Estimated by a model fitted to DFT

Calculations on a Pd–Sb defect pair (Pd_Si–Sb_Si) in elemental silicon-I with ML-estimated HSE06 hybrid DFT (remark: shallow levels aren't counted) yield a transition level above valence band (+1/0) of 0.52 eV.